Estimated by a model fitted to DFT

Compound & Symmetry & System & Functional & Migration barrier [eV] \\
\hline
silicon carbide (SiC) & F-43m, no. 216 & Feᵢ migration, 3C, q=+1 & surrogate HSE06 & 2.28 \\
ZrO2 & P42/nmc & Al migration by the interstitial mechanism, tetragonal, charge +1 & ML-predicted HSE06 & 1.74 \\